ML-DFT (r2SCAN) predicts that Pb₇Sb₂F₂₀ [#44] has a high-frequency dielectric constant of 3.2. ML-hybrid DFT (HSE06) gives Bi₂Ge₂O₇ [#227] (remark: without LO-TO splitting) a highest optical phonon frequency at Γ of 747 cm⁻¹. ML-hybrid DFT (HSE06) predicts that SeO2F2 [R3c] has a predicted band gap of 5.6 eV. ML-DFT (r2SCAN) predicts that the Hf₂N₂S (0001) surface [#164] has an IP of 6.7 eV. ML-r2SCAN+rVV10 gives a-Te₃₇Mo₃₅Se₂₈ (remark: a learned potential made the glass) a density of 5.9 g cm⁻³. ML-r2SCAN+U+rVV10 predicts that CdPaCl6 [P-31m] has an average electron effective mass of 7 mₑ. ML-DFT (r2SCAN) gives the (010) surface of Ni6Pt5 [P1] a WF of 5.0 eV. ML-r2SCAN with HSE06 band edges predicts that InGaAs₂(110) contacted by RhGa (remark: this method failed a lab check) has an electron Schottky barrier of -0.1 eV. ML-r2SCAN+rVV10 gives the CdBi₂ (421) surface [#58] a WF of 4.1 eV. ML-r2SCAN+rVV10 gives SnBi₂O₂F₁₀ [#186] (temperature: 300 K) an isotopically pure lattice thermal conductivity of 0.9 W/(m·K). ML-DFT (r2SCAN) predicts that Na₄Ag₂Te₃O₆ [#15] (temperature: 300 K) has an isotopically pure lattice thermal conductivity of 1.0 W/(m·K). ML-r2SCAN+rVV10 predicts that BAsSe₄ [#23] (temperature: 300 K) has an isotopically pure lattice thermal conductivity of 3.1 W/(m·K). ML-r2SCAN+rVV10 predicts that the point defect V_Te× in KHg₂InTe₄ [#121] (tellurium-rich environment) has a ΔEf of 1.5 eV. ML-r2SCAN with HSE06 band edges predicts that CdSe(101̄0) contacted by Hf₂Ga₃ (remark: this method failed a lab check) has an electron Schottky barrier of -0.2 eV. ML-r2SCAN+rVV10 gives ML MoSSe (Se side down) supported on Ir(111) an unrelaxed work of separation W_sep of 1.2 J/m^2. ML-r2SCAN+rVV10 with HSE06 band edges gives a film of CuZn(110) on AlF₃(101̄0) an electron Schottky barrier of 2.4 eV.